ML estimates for materials that may not exist (not simulated directly).

[ML-r²SCAN+rVV10] DyLiCs2F6 (space group #225), (110) surface plane, from the bulk band edges (remark: 4f levels left out): ionization energy = 8.7 eV